Estimates for ideal, clean interfaces

| crystal | functional | remark | work of separation per unit area [J/m2] |
|---|---|---|---|
| orthorhombic PtGe(101)/cubic CuCl(110) interface | ML-r²SCAN+rVV10 | this method failed a lab check: work of separation | 0.96 |
| monoclinic Ni₃Sn₄(100)/layered perovskite Ca₃Ti₂O₇(100) interface | ML-r²SCAN+rVV10 | this method failed a lab check: work of separation | 1.5 |
| tetragonal Mo₂B(101)/α-Ga(001) interface | ML-r²SCAN+rVV10 | - | 3.48 |
| Pm-3m ScPt(110) on P-3m1 SrMg2Sb2(10-11) | ML-r²SCAN+rVV10 | this method failed a lab check: work of separation | 1.35 |